Neural-network predictions (not calculations).

crystal & space group & case & theory & migration barrier E_m [eV] \\
\hline
Mg6PdO8 & Fm-3m & O vacancy (V_O) diffusion, ion charge: -2, path: the easiest & ML-r2SCAN on a learned potential's paths & 2.03 \\
Be4Ta2O9 & P-3c1 & Be migration by the interstitial mechanism, charge: 2, path: the easiest & ML-r2SCAN on a learned potential's paths & 1.45 \\
Li3Cd20SbSe24 & R3 & Li migration by the interstitial mechanism, charge: 1, path: the easiest & ML-HSE06 on a learned potential's paths & 0.50 \\
MgIn2Te4 & I-4 & Mg migration by the vacancy mechanism, charge: 2, path: the easiest & ML-r2SCAN+rVV10 on a learned potential's paths & 1.08 \\
Li2PtTeO6 & Pnn2 & Li vacancy (V_Li) diffusion, ion charge: 1, path: the easiest & ML-HSE06 on a learned potential's paths & 0.87 \\
YMg2BiO7 & Pmc21 & migration of the Mg interstitial, ion charge: 2, path: the easiest & ML-r2SCAN on a learned potential's paths & 0.76 \\
CaCN2 & Pna21 & migration of the Ca interstitial, ion charge: 2, path: the easiest & ML-r2SCAN on a learned potential's paths & 0.51 \\
La2Te3 & Fddd & La vacancy (V_La) diffusion, ion charge: 3, path: the easiest & ML-r2SCAN+rVV10 on a learned potential's paths & 1.26 \\
ZnHg7Te8 & F-43m & migration of the Te interstitial, path: the easiest & ML-r2SCAN+rVV10 on a learned potential's paths & 0.18 \\
SrLa2Si6Ag6 & I4/mmm & Sr vacancy (V_Sr) diffusion, path: the easiest & ML-r2SCAN on a learned potential's paths & 2.99 \\
ZnF2 & P42/mnm & F vacancy (V_F) diffusion, ion charge: -1, path: the easiest & ML-r2SCAN on a learned potential's paths & 0.52 \\
LuNbO4 & C2/c & Lu vacancy (V_Lu) diffusion, ion charge: 3, path: the easiest & ML-r2SCAN on a learned potential's paths & 3.20 \\
CrFeSb4 & P2/m & migration of the Fe interstitial, ion charge: 3, path: the easiest & ML-HSE06 on a learned potential's paths & 0.93 \\
KZn2GaSe4 & I-42m & migration of the K interstitial, ion charge: 1, path: the easiest & ML-HSE06 on a learned potential's paths & 0.26 \\
Mg2(TeO3)Br2 & Pccn & Br vacancy (V_Br) diffusion, ion charge: -1, path: the easiest & ML-r2SCAN+rVV10 on a learned potential's paths & 0.83 \\
Zr2Sc2O7 & Fd-3m & Sc vacancy (V_Sc) diffusion, ion charge: 3, path: the easiest & ML-r2SCAN+U on a learned potential's paths & 1.97 \\